Surrogate-model predictions

Q: What does surrogate HSE06 hybrid DFT give for B on Zn's site next to interstitial Mn in wurtzite ZnO in P63mc (remark: shallow levels aren't counted)?
A: The (2+/+) CTL above the VBM is 1.75 eV.

Q: What does ML-estimated HSE06 hybrid DFT give for Te on Si's site next to interstitial Co in diamond cubic Si in Fd-3m?
A: The association energy (EF at midgap, energy cost of separating the pair) is -0.15 eV.

Task: estimate the estimated HSE06 hybrid DFT result for the (Ga(Si)–Al(Si)) defect complex in hafnon (HfSiO4).
Answer: association energy ((Al(Si)-Ga(Si))^{×} from Al(Si)^{×} + Ga(Si)^{×}, energy cost of separating the pair) 0.48 eV

Q: What does surrogate HSE06 hybrid DFT give for the (Nb(Zn)–Ga(Zn)) defect complex in ZnGaInO4 in P2/m, monoclinic (ordered alloy)?
A: The association energy ((Ga(Zn)-Nb(Zn))^{••••} from Ga(Zn)^{•} + Nb(Zn)^{•••}, energy cost of separating the pair) is -0.91 eV.

Q: What does ML-estimated HSE06 hybrid DFT give for the (N(i)–Be(Ga)) defect complex in α-GaN (remark: shallow levels aren't counted)?
A: The (+/0) CTL above the VBM is 1.03 eV.

Q: What does estimated HSE06 hybrid DFT give for the (Be(i)–Lu(In)) defect complex in bixbyite In2O3 in Ia-3, cubic?
A: The association energy ((Lu(In)-Be(i))^{••} from Lu(In)^{×} + Be(i)^{••}, energy cost of separating the pair) is 0.11 eV.

Q: What does surrogate HSE06 hybrid DFT give for Nb on Al's site next to Y on Al's site in wurtzite AlN in P63mc?
A: The association energy (EF at the CBM, energy cost of separating the pair) is 0.54 eV.

Q: What does ML-predicted HSE06 hybrid DFT give for interstitial Li next to interstitial O in diamond-cubic Ge in Fd-3m?
A: The association energy (EF at the CBM, energy cost of separating the pair) is 0.38 eV.

Task: estimate the surrogate HSE06 hybrid DFT result for the (Mn(i)–Cl(C)) defect complex in 4H-SiC.
Answer: association energy ((Cl(C)-Mn(i))^{•} from Cl(C)^{•} + Mn(i)^{×}, energy cost of separating the pair) 1.24 eV

Q: What does ML-estimated HSE06 hybrid DFT give for the (Na(i)–P(O)) defect complex in polar orthorhombic HfO2 in Pca21, orthorhombic (remark: shallow levels aren't counted)?
A: The (4+/2+) CTL above the VBM is 2.23 eV.

Q: What does surrogate HSE06 hybrid DFT give for the (W(Ge)–Sb(Ge)) defect complex in rutile GeO2 in P42/mnm, tetragonal?
A: The association energy ((Sb(Ge)-W(Ge))^{••} from Sb(Ge)^{•} + W(Ge)^{•}, energy cost of separating the pair) is -0.31 eV.

Task: estimate the ML-HSE06 hybrid DFT result for the (Sn(In)–N(P)) defect complex in zinc blende InP in F-43m, cubic (remark: shallow levels aren't counted).
Answer: (0/-) CTL below the CBM 0.02 eV

Task: estimate the ML-estimated HSE06 hybrid DFT result for the (Cr(i)–Va(Mg)) defect complex in B1 MgO (remark: shallow levels aren't counted).
Answer: (2+/+) CTL above the VBM 0.38 eV

Q: What does ML-estimated HSE06 hybrid DFT give for the (Se(O)–Li(Al)) defect complex in sapphire (Al2O3)?
A: The association energy (neutral pair from neutral constituents, energy cost of separating the pair) is 3.49 eV.

Q: What does ML-estimated HSE06 hybrid DFT give for the (H(i)–Va(Si)) defect complex in alpha-quartz SiO2?
A: The association energy (neutral pair from neutral constituents, energy cost of separating the pair) is 4.84 eV.

Q: What does estimated HSE06 hybrid DFT give for the (O(i)–N(O)) defect complex in ZrHfO4 in Pc, monoclinic (ordered alloy)?
A: The association energy ((N(O)-O(i))^{•} from N(O)^{•} + O(i)^{×}, energy cost of separating the pair) is 2.11 eV.

Task: estimate the ML-estimated r2SCAN meta-GGA result for diffusion of the Ca(Ti)-Va(Ti) complex in rutile TiO2 in P42/mnm, tetragonal (net charge -6).
Answer: migration barrier 1.86 eV

Q: What does estimated HSE06 hybrid DFT give for Cl on As's site next to Si on Ga's site in zinc-blende GaAs in F-43m (remark: shallow levels aren't counted)?
A: The (+/-) CTL above the VBM is 1.23 eV.

Q: What does surrogate HSE06 hybrid DFT give for the (Ta(Si)–Ga(Si)) defect complex in β-Si3N4 in P63/m, hexagonal?
A: The association energy ((Ga(Si)-Ta(Si))^{•} from Ga(Si)^{×} + Ta(Si)^{•}, energy cost of separating the pair) is 0.16 eV.

Task: estimate the ML-HSE06 hybrid DFT result for the (Fe(i)–Co(i)) defect complex in hexagonal BN.
Answer: association energy ((Co(i)-Fe(i))^{×} from Co(i)^{×} + Fe(i)^{×}, energy cost of separating the pair) 1.69 eV

Task: estimate the ML-predicted HSE06 hybrid DFT result for C on W's site next to interstitial vanadium (V, which isn't a vacancy) in 2H-WSe2 in P63/mmc.
Answer: association energy ((C(W)-vanadium(i))′ from C(W)′′ + vanadium(i)^{•}, energy cost of separating the pair) 1.85 eV

Task: estimate the estimated HSE06 hybrid DFT result for the (Fe(i)–W(Zr)) defect complex in monoclinic ZrO2 (remark: shallow levels aren't counted).
Answer: (-/2-) CTL above the VBM 4.89 eV